Surrogate-model predictions

| Formula | Theory | Remark | Work of separation [J/m²] |
|---|---|---|---|
| R-3m antimony(0001) grown on Fm-3m thorium mononitride (100) | surrogate r2SCAN+rVV10 | - | 1.2 |
| ruthenium(0001)–dinickel silicide (210) interface | surrogate r2SCAN+rVV10 | this method has passed no lab check, and failed one on pairs that react | 4.5 |
| I4/mmm Sr2ZnN2(110) grown on I-42d zinc tin phosphide (101) | surrogate r2SCAN+rVV10 | - | 1.5 |
| P21/m tantalum triselenide (001) grown on Pm-3m TiIr3(111) | surrogate r2SCAN+rVV10 | - | 2.2 |
| P63/mmc carbon(0001) grown on P63mc lead iodide (0001) | surrogate r2SCAN+rVV10 | this method failed a lab check: work of separation | 0.2 |
| Imma barium metaplumbate (121) grown on F-43m silicon carbide (110) | surrogate r2SCAN+rVV10 | - | 2.6 |
| lanthanum(111)–dititanium nitride (111) interface | surrogate r2SCAN+rVV10 | this method has passed no lab check, and failed one on pairs that react | 2.2 |